Calculated results with some random noise added

monoclinic HfO2 (space group P21/c), Li interstitial as a nearest neighbour of Ca occupying one Hf site | approximate HSE06 (remark: at or just beyond a band edge in HSE06) | transition level above valence band (-1/-2): 5.62 eV
corundum (Al2O3), one N atom in place of a host O atom with the C-on-O substitution as its nearest neighbour | approximate HSE06 | position of the +2/+1 level above the VBM: 3.13 eV